Sr6ScAl(BO3)6 (No. 148), Cl-for-O substitution by ML-r2SCAN with HSE06 band edges (remark: further charges may be stable) => transition level above valence band (+1/0) 5.1 eV
Ti2Ni2AlBi (No. 122), Sn-for-Bi substitution by ML-r2SCAN with HSE06 band edges (remark: further charges may be stable) => transition level above valence band (+1/0) 0.1 eV